Estimates for ideal, clean interfaces

1. trigonal NiTe$_{2}$(0001) on top of trigonal Ho$_{2}$O$_{2}$Se(01$\bar{1}$1): estimated r²SCAN+rVV10 (remark: this method failed a lab check: work of separation) work of interfacial separation 0.4 J/m^2
2. tetragonal ZrS(001) on top of tetragonal PbTiO$_{3}$(210): estimated r²SCAN+rVV10 (remark: this method failed a lab check: work of separation) work of interfacial separation 1.19 J/m^2
3. cubic Yb(100) on top of vacancy-ordered double perovskite Cs$_{2}$ZrCl$_{6}$(100): estimated r²SCAN+rVV10 (remark: this method failed a lab check: work of separation) work of interfacial separation 0.25 J/m^2
4. cubic YPd$_{3}$(100) on top of cubic SnF$_{3}$(100): estimated r²SCAN+rVV10 (remark: this method failed a lab check: work of separation) work of interfacial separation 2.58 J/m^2
5. tetragonal NbAs(001) on top of trigonal Ag$_{2}$F(01$\bar{1}$1): estimated r²SCAN+rVV10 work of interfacial separation 3.18 J/m^2
6. cubic PmPo(100) on top of monoclinic Ta$_{2}$Se$_{3}$(10$\bar{1}$): estimated r²SCAN+rVV10 work of interfacial separation 0.72 J/m^2
7. hexagonal Ru(0001) on top of orthorhombic Ir$_{2}$Si(001): estimated r²SCAN+rVV10 work of interfacial separation 4.3 J/m^2
8. hexagonal Re(0001) on top of cubic SrMg(100): estimated r²SCAN+rVV10 work of interfacial separation 2.54 J/m^2
9. bcc V(110) on top of cubic La$_{2}$Hf$_{2}$O$_{7}$(110): estimated r²SCAN+rVV10 (remark: this method failed a lab check: work of separation) work of interfacial separation 1.46 J/m^2
10. cubic YB$_{12}$(100) on top of hexagonal Ti$_{5}$Si$_{3}$(10$\bar{1}$0): estimated r²SCAN+rVV10 work of interfacial separation 4.55 J/m^2
11. P-3m1 NiTe2(0001) on I4/mmm VNi3(101): estimated r²SCAN+rVV10 work of interfacial separation 2.76 J/m^2
12. P42/ncm AuI(001) on C2/m GaTe(20-1): estimated r²SCAN+rVV10 work of interfacial separation 0.17 J/m^2
13. hexagonal LaZn$_{5}$(0001) on top of cubic ScPt(111): estimated r²SCAN+rVV10 work of interfacial separation 2.75 J/m^2
14. orthorhombic FeAl$_{3}$Si$_{2}$(100) on top of tetragonal Mo$_{3}$B$_{2}$(100): estimated r²SCAN+rVV10 work of interfacial separation 4.18 J/m^2
15. cubic ZrRh$_{3}$(110) on top of monoclinic Y$_{2}$Si$_{2}$O$_{7}$(110): estimated r²SCAN+rVV10 (remark: this method failed a lab check: work of separation) work of interfacial separation 1.41 J/m^2
16. B-terminated aluminium diboride-structured MgB$_{2}$(0001) with an Os(0001) overlayer: estimated r²SCAN+rVV10 (remark: this method has passed no lab check, and failed one on pairs that react) work of separation (WoS) 5.56 J/m^2